# Neural-network predictions for known or invented materials (not calculations)

When VSn<sub>2</sub>BPt in Cmcm is calculated with ML-r2SCAN, the elastic stiffness C44 is 47.4 GPa.